Within ML-r²SCAN, Cd2(CO3)F2 (space group Pbcn) is found to have a high-frequency dielectric constant of 2.81. Within ML-HSE06, CdV2O6 (space group Pbcn) is found to have a high-frequency dielectric constant of 5.44. Within ML-HSE06, on the structure from r²SCAN+U, RbBaGdMo3O12 (space group #2) is found to have a high-frequency dielectric constant of 3.25. SrMoN3 (space group P1) was studied in ML-r²SCAN, where its high-frequency dielectric constant equals 8.4. Within ML-HSE06, Zn2SiS2 (space group #44) is found to have a high-frequency dielectric constant of 6.46. Within ML-r²SCAN, BeZn2Sn2HgGe2As8 (space group #82) is found to have an electronic part of the relative permittivity at the r²SCAN level of 14.9. Within ML-r²SCAN and r²SCAN+rVV10, BaCdO2 (space group #62) is found to have a high-frequency dielectric constant of 4.66. Within ML-r²SCANh, V2Ge2O7 (space group #227) is found to have a high-frequency dielectric constant of 4.92. Within ML-r²SCAN and r²SCAN+rVV10, SrPdTeO6 (space group P-31c) is found to have a high-frequency dielectric constant of 4.43. BaPb2O3 (space group #147) was studied in ML-HSE06, where its high-frequency dielectric constant equals 4.54. Within ML-r²SCAN, Na4Gd4Al2Ga2O13 (space group Pc) is found to have a high-frequency dielectric constant of 3.82. Y(SH)2F (space group #11) was studied in ML-r²SCAN, where its electronic part of the relative permittivity at the r²SCAN level equals 4.12.